Estimates for ideal, clean interfaces

crystal	theory	remark	ideal work of separation [J m-2]
Pbam Ru5Si3(010) on top of Im-3m Fe(111)	surrogate r2SCAN+rVV10	-	4.3
I-42d ZnGeAs2(100) on Fm-3m AgCl(110)	surrogate r2SCAN+rVV10	-	0.76
R-3m As(0001) on top of Fm-3m ScSe(100)	surrogate r2SCAN+rVV10	-	0.61
Fd-3m C(110) on top of P4/nmm LaOBr(001)	surrogate r2SCAN+rVV10	-	0.25
Fm-3m Co2MnGe(110) on top of F-43m NiMnSb(110)	surrogate r2SCAN+rVV10	-	3.64
P4_132 Ta3Al2C(110) on top of F-43m GaAs(110)	surrogate r2SCAN+rVV10	this method failed a lab check: work of separation	2.15
I4/mcm Hf2Si(001) on top of Pm-3m NbRh3(111)	surrogate r2SCAN+rVV10	-	4.92
C2/m Pt3Si(10-1) on top of R-3m LiRhO2(10-14)	surrogate r2SCAN+rVV10	this method failed a lab check: work of separation	2.18